Estimates, from a fitted model

Columns: ML-estimated band gap [eV]; ML-estimated enthalpy of formation [eV/at.]; ML-estimated Debye temperature [K]; ML-estimated highest zone-center phonon frequency [cm-1]
Mg$_{2}$Ge$_{0.88}$Si$_{0.12}$ is 0.70 -0.34 490 270
Al$_{0.73}$In$_{0.27}$Sb$_{0.25}$As$_{0.75}$ is 1.62 -0.42 311 360
K$_{0.25}$Rb$_{1.75}$Zn$_{3}$Se$_{4}$ is 2.87 -1.1 198 250
CuGa0.31In0.69Se2 (I-42d) is 1.14 -0.53 232 240
Cu$_{8}$GeO$_{6}$ is 1.92 -0.8 253 700
Y0.98Bi0.02NbO4 (C2/c) is 4.56 -3.4 472 820
Cs2ZnSnSe4 is 2.31 -1.0 144 260
Ba$_{5}$FO$_{9}$Sc$_{3}$ is 4.65 -3.5 354 660
Nb$_{0.3}$W$_{0.7}$O$_{3}$ is 3.15 -2.3 345 1100
Tm$_{0.35}$Lu$_{0.65}$TaO$_{4}$ (I4$_{1}$/amd) is 4.95 -3.5 381 840
GaK$_{3}$P$_{2}$ is 1.48 -0.57 233 360
YbLa4SbS9 is 1.73 -2.0 270 350
C$_{3}$Cu$_{2}$GeS$_{10}$Zn is 2.49 -0.19 235 1100
Br$_{4}$HgTl$_{2}$ is 2.83 -0.76 96.8 170
Tl$_{2}$GeTe$_{0.48}$S$_{2.52}$ is 1.65 -0.42 138 410
Ba$_{3}$Fe$_{2}$O$_{12}$Se$_{3}$ is 2.42 -2.0 299 840
Sr$_{2}$TmTa$_{0.7}$Nb$_{0.3}$O$_{6}$ is 4.17 -3.5 433 830
AgAl$_{0.42}$Ga$_{0.58}$Te$_{2}$ is 1.64 -0.37 183 310
NaYb0.94Tb0.06S2 is 2.65 -2.0 281 280
Zn$_{0.14}$Mg$_{0.86}$Se is 3.79 -1.4 304 300
Hf$_{3}$Ho$_{6}$Mg$_{2}$PbS$_{19}$ is 1.78 -1.9 278 380
Ir$_{3}$K$_{4}$Se$_{14}$ is 1.34 -0.63 179 260
CsSnCl0.58Br2.42 (Pm-3m) is 2.04 -1.4 142 95
Ba$_{2}$La$_{0.8}$Sc$_{0.2}$GaSe$_{5}$ (Cmc2$_{1}$) is 2.17 -1.9 213 290